Estimated by a model fitted to DFT

GaAs (F-43m), S interstitial [+2], zinc-blende by estimated r2SCAN → long-range migration barrier 1.07 eV
WC-type TaN, Mn_N + V_N complex by surrogate r2SCAN → migration energy 4.87 eV
zinc-blende BAs, Br(i), q = +3 by ML-predicted r2SCAN → long-range migration barrier 2.33 eV
HfZrO4 (Pc), N in interstitial configuration in charge state +1, ordered ferroelectric by ML-estimated HSE06 → long-range migration barrier 1.6 eV
zinc-blende ZnTe, C atom at an interstitial site, q = -2 by ML-r2SCAN → kinetic barrier to long-range diffusion 0.78 eV
polar orthorhombic HfO2, C_int(0) by surrogate r2SCAN → rate-limiting migration barrier 1.39 eV
GaP, La_int in charge state +3, zinc-blende by estimated r2SCAN → kinetic barrier to long-range diffusion 1.45 eV
wurtzite GaN, -3 state of W substituting Ga and migrating via a Ga vacancy by ML-predicted r2SCAN → migration barrier 2.53 eV
InGaZnO4 (P2/m), interstitial P diffusion, ordered crystalline, charge -1 by ML-predicted HSE06 → migration barrier 0.98 eV
wurtzite ZnO, interstitial As atoms [+5] by ML-estimated r2SCAN → energy barrier for diffusion (excluding formation) 1.96 eV
bixbyite Y<sub>2</sub>O<sub>3</sub>, vanadium hopping between interstitial positions, 3+ charge state by ML-predicted r2SCAN → migration barrier 1.87 eV
InGaAs2 (P-4m2), Mo migration by the interstitial mechanism, ordered zinc-blende, charge +1 by estimated r2SCAN → migration barrier 0.66 eV
Cu2O (Pn-3m), mobile interstitial Cr [+2], cuprite by estimated r2SCAN → kinetic barrier to long-range diffusion 0.62 eV
YF3, vacancy-mediated As_F (V_F partner) in charge state +1, orthorhombic by estimated r2SCAN → hopping barrier for long-range diffusion 2.07 eV
SiC, Mo in interstitial configuration in charge state +2, 4H by ML-HSE06 → energy barrier for diffusion (excluding formation) 3.22 eV
MoS2 (P63/mmc), migration of interstitial Ba, bulk 2H, charge +2 by ML-estimated r2SCAN → energy barrier for diffusion (excluding formation) 1.46 eV
silicon, Fe(i) [+3] by ML-estimated r2SCAN → migration barrier 0.9 eV
WSe2 (P63/mmc), Ti migration by the interstitial mechanism, bulk 2H, charge 0 by surrogate r2SCAN → migration barrier 1.49 eV
ZrO2, Co atom at an interstitial site in the 0 charge state, monoclinic by surrogate HSE06 → energy barrier for diffusion (excluding formation) 2.03 eV
C (Fd-3m), S migration by the vacancy mechanism, diamond-cubic, on C's site, paired with a vacancy of C, charge +1 by surrogate r2SCAN → energy barrier for diffusion (excluding formation) 7.62 eV
MgO (Fm-3m), C_int with charge -2, rock-salt by ML-predicted r2SCAN → long-range migration barrier 2.24 eV
TiC (Fm-3m), Ag migration by the vacancy mechanism, rock-salt, on C's site, paired with a vacancy of C by estimated r2SCAN → kinetic barrier to long-range diffusion 5.12 eV
HfSiO4, vacancy-assisted Br on O sites (with V_O) in the +3 charge state, zircon-type by ML-predicted r2SCAN → diffusion barrier 3.18 eV
SnO2 (P42/mnm), migration of interstitial In, rutile, charge +1 by surrogate HSE06 → migration barrier 0.57 eV